Estimates for ideal, clean interfaces

Calculations on P42/mnm ZnF2(100) on Fddd RuGa2(111) with surrogate r2SCAN+rVV10 yield an interfacial work of separation of 0.71 J/m2.

Calculations on NbN(10-11) (P-6m2) on an Er(10-11) (P63/mmc) substrate with surrogate r2SCAN+rVV10 yield an interfacial work of separation of 3.3 J/m2.

Calculations on YSi2(10-10) (P6/mmm) on a MgAu(111) (Pm-3m) substrate with surrogate r2SCAN+rVV10 yield an interfacial work of separation of 1.91 J/m2.

Calculations on F-43m YNiSb(110) on F-43m ZnTe(100) with surrogate r2SCAN+rVV10 yield an interfacial work of separation of 1.23 J/m2.